Estimates, from a fitted model

compound | ML-estimated electron affinity [electronvolts]
Zn1.45Sn0.55N2: 4.30
SrGd2Si2O8: 1.23
Zn1.1Sn0.9N2 (P63mc): 4.26
Er2Ni2S5: 4.54
K3IBr2: 0.96
BaGa2Cl8: 2.83
CdI2Br4: 4.56
yttrium(III) telluride: 3.97
RbBI4: 2.59
AlH5CI3N2: 2.99
KS2 (I4/mmm): 2.38
Ag2BaSe4Si: 3.81
K2RbAs: 1.19
GeB11H15C4Br6: 2.77
CsBaSbS3: 2.02
CsCu (Pm-3m, #221): 1.78